Approximate values from a learned model (not simulated directly).

ML-r²SCAN gives triclinic C14H18ClNO2 [P-1, #2] (at T = 300 K) a lattice thermal conductivity without isotope scattering of 1.39 W/m-K.

ML-DD-r2SCANH with spin-orbit coupling predicts that hexagonal BaSn3O4 [P-62c, #190] has a predicted band gap E_g of 3.09 eV.

ML-r²SCAN gives In9Mo4Ni [P63/mmc] a plasma energy of 2.43 eV.

ML-r2SCAN+U gives Ti18Sb2O41 [C2] a predicted band gap E_g of 2.62 eV.

an ML model of a dielectric-dependent hybrid + spin-orbit coupling gives the interface of SrZrO3 with YInO3 on a (001) NdGaO3 substrate (remark: this method failed a lab check) a valence-band edge of SrZrO3 above that of YInO3 of -0.67 eV.

ML-r²SCAN gives rhombohedral Sc4CaAl2 [R-3m, #166] a plasma energy of 2.10 eV.

ML-r²SCAN predicts that GdVO4 [Pbcn] has an optical dielectric constant of 4.47.

ML-r²SCAN gives monoclinic HfSc2Ti9Mn3N9 [C2/m, #12] a bulk modulus B_0 of 195 GPa.

ML-DD-RSH-CAM gives the H interstitial in cubic Cu3VS4 [P-43m, #215] (remark: further charges may be stable) a charge-state transition level (+1/0) referenced to the VBM of 0.42 eV.

ML-HSE06 predicts that a vacancy on the F sublattice in trigonal cesium hexafluorogermanate [P-3m1, #164] (remark: further charges may be stable) has a charge-state transition level (+1/0) referenced to the VBM of 5.89 eV.

ML-r2SCAN+rVV10 with HSE06 band edges gives the Sr-terminated SrZrO3(101)/Fe(110) interface an n-type Schottky barrier height of 1.34 eV.

ML-r²SCAN predicts that a neutral O vacancy in NaLiO2 [C2/m] (O-rich) has an E_f of 0.86 eV.

ML-RPBE predicts that the trigonal B3Cd2Ga4Ge2 (11-21) surface [P-3m1, #164] has a RPBE-calculated oxygen adsorption energy ΔE_O* of -0.61 eV.

ML-r²SCAN predicts that tetragonal TaIrZn2 [I-4m2, #119] has a plasma energy of 2.04 eV.

ML-r2SCAN+rVV10 gives the Pt-terminated PtCoO2(0001)/Pb(001) interface (remark: this method failed a lab check) a work of separation W_sep of 3.51 J m-2.

an ML model of the study of adsorption in HSE06+D4 (starting from r2SCAN's structures) gives the (02-1) surface of Sn9As6OS2 [P1] a H adsorption energy (HSE06+D4) of -0.64 eV.

ML-HSE06 + spin-orbit coupling gives the interface of Mg0.4375Zn0.5625Te with CdTe0.3125Se0.6875 on a (001) GaSb substrate (remark: this method failed a lab check) a conduction-band edge of CdSe0.6875Te0.3125 above that of Zn0.5625Mg0.4375Te of -1.34 eV.

ML-r2SCAN+rVV10 predicts that Cu(111) on NiGe(011) (MnP structure) (remark: this method failed a lab check) has a work of separation W_sep of 2.51 J m-2.

ML-r2SCAN+rVV10 with HSE06 band edges gives the orthorhombic Y4C5(100)/tetragonal Cu2HgSiTe4(103) interface (remark: this method failed a lab check) an n-type Schottky barrier height of 0.26 eV.

ML-r2SCAN+rVV10 gives a-S-Te-Ba-Sb (17 at.% Te, 9 at.% Ba and 5 at.% Sb, balance S) (remark: a learned potential made the glass) a Young's modulus (Y) of 16.1 GPa.

ML-r²SCAN predicts that AgC3N4H2 [P4/mmm] (remark: without LO-TO splitting) has a top zone-centre optical mode of 3320 cm^-1.

ML-r²SCAN gives the (20-1) surface of Sr3CoRuO6 [C2/c] a surface energy γ of 1.07 J m-2.

ML-r²SCAN predicts that a dilute Ir solute in Ca [Im-3m] has a solution energy relative to the elemental solute of -0.16 eV.

ML-r²SCAN gives a-Si-W-Al (39 at.% W and 11 at.% Al, balance Si) (remark: a learned potential made the glass; the modulus is about 15% above a fully relaxed glass's) a Young's modulus (Y) of 194 GPa.